# Learned estimates of DFT results

Q: What does ML-r2SCAN meta-GGA give for a crystalline Ti<sub>3</sub>Nb gate on ZrO<sub>2</sub>, with 2 interfacial O atoms per nm² (remark: a learned potential made the glass; this method failed a lab check)?
A: The gate electrode EWF is 3.56 eV.